Surrogate-model predictions for materials that may not exist.

## LiHgSBr (Pmma)
ML-r2SCAN+rVV10 results
widest phonon gap: 54 cm-1

## Sc₃In₄Ge (I4/mcm)
ML-DFT (r2SCAN) results
states at the Fermi level: 0.542 per eV per atom

## interface of MgSSe (Se fraction 0.8125) with Hg₀.₁₂₅Zn₀.₈₇₅S₀.₈₇₅Se₀.₁₂₅, coherently strained to (001)-oriented GaAs
ML-HSE06 + spin-orbit coupling results
estimated first layer's gap: 3.41 eV

## Ag₂BaS₂(101̄1) on top of AlP(110)
ML-r2SCAN+rVV10 with HSE06 band edges results
conduction offset (film less substrate): -0.27 eV